Sr2ZnS5 is described by an ML-estimated band gap of 3.02 eV.